Predictions of a model fitted to DFT for known or invented materials (not first-principles results).

When amorphous Si62Te20Ti18 oxide is calculated with ML-r2SCAN (remark: a learned potential made the glass), the ε<sub>s</sub> is 7.3.